Throughout this document, values are a machine-learned model's estimates of what the named functional would produce, not calculations or measurements. Some random noise has been added.

The estimated r²SCAN dopant segregation energy for a substitutional tellurium atom where Ti (hcp) meets Ge(001) (remark: an idealized interface) is -3.2 eV.
Density functional theory with estimated HSE06 puts the binding energy (positive if they attract) (between neutral defects) for a Ge_Ga-Cu_In pair in CuAu-I ordered In0.5Ga0.5As (an ordered alloy) at 0.8 eV.
The estimated r²SCAN data give the segregation energy (negative when the best interface site is more stable than a site inside the semiconductor) for TaC on SiGe(110) with the sulfur-on-Si substitution at the interface (remark: an idealized interface) as -3.39 eV.
At the estimated HSE06 level, the pair binding energy (neutral pair from neutral constituents, > 0 is attractive) for the P_Ge-Fᵢ associate in zinc-blende SiGe (atomically ordered alloy) is 1.1 eV.
Going by estimated HSE06, the binding energy (positive if they attract) (between neutral defects) for a nearest-neighbor Ni_i–V_Si pair in Si-I should be 3.58 eV.
What does estimated HSE06 give for the pair binding energy (neutral pair from neutral constituents, positive if bound) of Fe on Cd's site next to interstitial Cr in zinc-blende CdTe (F-43m)? 2.32 eV.
Here the pairing energy for neutral defects (> 0 is attractive) for a defect pair of a Mn interstitial defect and a Ta interstitial defect in zinc-blende gallium antimonide is given by estimated HSE06 as 2.0 eV.
Entry for an extra palladium atom between lattice sites at an interface site in the ScNi/Si(001) stack (remark: an idealized interface): estimated r²SCAN interface segregation energy (lowest-energy interface site minus semiconductor bulk site) = -1.49 eV.
